ML-r2SCAN predicts that SrIr₂Mn₂C (space group C2) has a formation energy per atom of -0.3 eV per atom.
ML-r2SCAN predicts that Nb₃PC (space group Pmmm) has a formation energy per atom of -0.8 eV per atom.